At the ML-r²SCAN+rVV10 with HSE06 band edges level, Pm-3m TmTl(111) deposited on C2/c SnNb2O6(100) (remark: this method failed a lab check; 4f levels left out) shows an electron barrier of 0.33 eV. According to ML-r²SCAN+rVV10 with HSE06 band edges, P6_3/mmc V2AlC(0001) deposited on P6_3/mmc Al5C3N(0001) (remark: this method failed a lab check) has an electron barrier of 0.34 eV. At the ML-r²SCAN+rVV10 with HSE06 band edges level, I4/mmm TiH2(101) on I4/mmm Bi2O2Se(103) (remark: this method failed a lab check) shows an electron barrier of -0.61 eV. At the ML-r²SCAN+rVV10 with HSE06 band edges level, Pmmn Ag3Sn(100) deposited on Fdd2 Au2O3(010) (remark: this method failed a lab check) shows an electron barrier of 1.26 eV. According to ML-r²SCAN+rVV10 with HSE06 band edges, Pm-3m SmRh(111) deposited on F-43m InP(110) (remark: this method failed a lab check; 4f levels left out) has an electron barrier of 0.36 eV. At the ML-r²SCAN+rVV10 with HSE06 band edges level, I4/m Zr5Te4(100) deposited on Fm-3m KI(100) (remark: this method failed a lab check) shows an electron barrier of 1.57 eV. According to ML-r²SCAN+rVV10 with HSE06 band edges, P6/mmm YSi2(10-11) deposited on I4/mcm SrS2(112) (remark: this method failed a lab check) has an electron barrier of 1.30 eV. According to ML-r²SCAN+rVV10 with HSE06 band edges, Pnma NiSi(111) deposited on P-43m Cu3TaSe4(110) (remark: this method failed a lab check) has an electron barrier of 1.15 eV.